Surrogate-model predictions

C (space group Fd-3m), Hf_C bound to a nearest-neighbour C vacancy [0], diamond-cubic by estimated r2SCAN -> diffusion barrier 9.6 eV
HfO2 (space group P21/c), Lu(i) carrying total charge +1, monoclinic by estimated r2SCAN -> migration barrier 2.38 eV
ZrO2 (space group P42/nmc), Ti atom at an interstitial site, q = +2, tetragonal by ML-HSE06 -> hopping barrier for long-range diffusion 2.12 eV
3C-SiC, Fe in interstitial configuration with charge +3 by estimated r2SCAN -> diffusion barrier 2.92 eV